Machine-learning estimates, not calculations

Compound, System, Method, Migration barrier [eV]
β-Si3N4, "diffusion of interstitial vanadium, q=+1", estimated r2SCAN, 0.61